Surrogate-model predictions

## cubic SrZrO3(110) deposited on VFeSb(110)
estimated r²SCAN+rVV10 results
work of separation: 2.03 J/m2

## Ce(001)/ZrC(001)
estimated r²SCAN+rVV10 results
remark: this method has passed no lab check, and failed one on pairs that react
work of separation: 2.31 J/m2

## Nb4AlC3(0001) deposited on FeSn(10-10)
estimated r²SCAN+rVV10 results
work of separation: 3.39 J/m2

## Cu2S(101) deposited on BeSe(100)
estimated r²SCAN+rVV10 results
work of separation: 0.63 J/m2

## LaSb(100) deposited on Co2Si(001)
estimated r²SCAN+rVV10 results
work of separation: 2.05 J/m2

## NdSe(100) deposited on PdGe(111)
estimated r²SCAN+rVV10 results
work of separation: 1.83 J/m2

## WTe2(001) deposited on Ni2B(110)
estimated r²SCAN+rVV10 results
work of separation: 1.63 J/m2

## TiAl(101) deposited on Mg2SiO4(100)
estimated r²SCAN+rVV10 results
remark: this method failed a lab check: work of separation
work of separation: 1.12 J/m2

## Ca2Ge(100) deposited on HgCdTe2(001) [zincblende (100)]
estimated r²SCAN+rVV10 results
work of separation: 1.28 J/m2

## HfRu(110) deposited on NdOCl(001)
estimated r²SCAN+rVV10 results
remark: this method failed a lab check: work of separation
work of separation: 0.7 J/m2

## AlB2-type YSi2(10-11) deposited on Ir(110)
estimated r²SCAN+rVV10 results
work of separation: 4.69 J/m2

## V(110)/PtSi(111)
estimated r²SCAN+rVV10 results
remark: this method has passed no lab check, and failed one on pairs that react
work of separation: 4.25 J/m2

## Ir(110) deposited on LaCuO2(01-12)
estimated r²SCAN+rVV10 results
remark: this method failed a lab check: work of separation
work of separation: 1.84 J/m2

## Be(0001) deposited on Ta2Ni(110)
estimated r²SCAN+rVV10 results
work of separation: 4.4 J/m2

## Pt(111) deposited on InS(101)
estimated r²SCAN+rVV10 results
remark: this method failed a lab check: work of separation
work of separation: 1.76 J/m2

## BaPdS2(110) deposited on SnTe(110)
estimated r²SCAN+rVV10 results
work of separation: 0.54 J/m2

## LaCuOS(001) deposited on ilmenite-type CaSnO3(10-14)
estimated r²SCAN+rVV10 results
work of separation: 1.07 J/m2

## AlInAs2(112) [zincblende (110)] deposited on Mg2Sn(110)
estimated r²SCAN+rVV10 results
work of separation: 0.86 J/m2

## CaAg(111) deposited on FeRh(100)
estimated r²SCAN+rVV10 results
work of separation: 2.72 J/m2

## TmOI(001) deposited on ZnO(11-20)
estimated r²SCAN+rVV10 results
work of separation: 0.47 J/m2

## ScPO4(110) deposited on NaCl(100)
estimated r²SCAN+rVV10 results
work of separation: 0.25 J/m2

## MgPd(110) deposited on NaHoS2(10-14)
estimated r²SCAN+rVV10 results
remark: this method failed a lab check: work of separation
work of separation: 0.95 J/m2

## Si2N2O(010) deposited on SrCl2(111)
estimated r²SCAN+rVV10 results
work of separation: 0.78 J/m2

## HfB2(11-20) deposited on Ti5Si3(10-10)
estimated r²SCAN+rVV10 results
work of separation: 4.49 J/m2